Output of a DFT surrogate for known or invented materials (not calculations)

At the ML-r2SCAN level, YCuSi2S4 in P2/m shows a pressure coefficient of the band gap dE_g/dP of -42 meV/GPa.

At the ML-r2SCAN+U+rVV10 level, Be₁₅Cr₄Cd₄O₃₀ in P4/nmm shows a pressure coefficient of the band gap dE_g/dP of -3 meV/GPa.

At the ML-r2SCAN level, Na₃Sr₂BiO₆ in Fddd shows a pressure coefficient of the band gap dE_g/dP of 50 meV/GPa.

At the ML-r2SCAN level, Sr₂MgH₈ in P1̄ shows a pressure coefficient of the band gap dE_g/dP of -7 meV/GPa.

At the ML-r2SCAN+rVV10 level, Fr₃RbTe₂ in P4̄m2 shows a pressure coefficient of the band gap dE_g/dP of 121 meV/GPa.

At the ML-r2SCAN+rVV10 level, ScSbSe₃ in P2₁/m shows a pressure coefficient of the band gap dE_g/dP of -82 meV/GPa.

At the ML-r2SCAN+rVV10 level, AlBiP₂Se₆ in R3̄ shows a pressure coefficient of the band gap dE_g/dP of -34 meV/GPa.

At the ML-r2SCAN level, KNaCrO₄ in P3m1 shows a pressure coefficient of the band gap dE_g/dP of -4 meV/GPa.

At the ML-r2SCAN+U level, Ra₂Co(PO₄)₂ in P2₁/c shows a pressure coefficient of the band gap dE_g/dP of -2 meV/GPa.

At the ML-r2SCAN+rVV10 level, ScSb3Te6 in P-1 shows a pressure coefficient of the band gap dE_g/dP of -81 meV/GPa.

At the ML-r2SCAN+U level, AlInW2O8 in P-3m1 shows a pressure coefficient of the band gap dE_g/dP of -215 meV/GPa.

At the ML-r2SCAN level, Hf2Sn4Ta2O13 in P1 shows a pressure coefficient of the band gap dE_g/dP of -57 meV/GPa.

At the ML-r2SCAN level, Cu₂Cd₂O₅ in Pna2₁ shows a pressure coefficient of the band gap dE_g/dP of 0 meV/GPa.

According to ML-r2SCAN+U, VCoNiAg2F10 in P21/m has a pressure coefficient of the band gap dE_g/dP of -30 meV/GPa.

According to ML-r2SCAN, Ca(OH)₂ in P4̄2m has a pressure coefficient of the band gap dE_g/dP of 79 meV/GPa.

At the ML-r2SCAN+rVV10 level, C₃H₉F₃GaOP in Cc shows a pressure coefficient of the band gap dE_g/dP of 115 meV/GPa.

According to ML-r2SCAN, Nb₂SbAsO₁₄ in P1 has a pressure coefficient of the band gap dE_g/dP of 36 meV/GPa.

According to ML-r2SCAN+U, NiMoF6 in R-3 has a pressure coefficient of the band gap dE_g/dP of -6 meV/GPa.

At the ML-r2SCAN level, SrAu₂O₄ in R3 shows a pressure coefficient of the band gap dE_g/dP of 15 meV/GPa.

At the ML-r2SCAN+rVV10 level, BaGaAg₄Bi₃Se₉ in R3 shows a pressure coefficient of the band gap dE_g/dP of -37 meV/GPa.

At the ML-r2SCAN level, Nb4InFeO13 in P-3m1 shows a pressure coefficient of the band gap dE_g/dP of 14 meV/GPa.

According to ML-r2SCAN, Cd₃TiZr₂N₆ in C2/m has a pressure coefficient of the band gap dE_g/dP of 0 meV/GPa.

At the ML-r2SCAN+rVV10 level, Y₃AsSe₆ in Cmc2₁ shows a pressure coefficient of the band gap dE_g/dP of -58 meV/GPa.

At the ML-r2SCAN level, Al₄ZrO₈ in C2/m shows a pressure coefficient of the band gap dE_g/dP of 13 meV/GPa.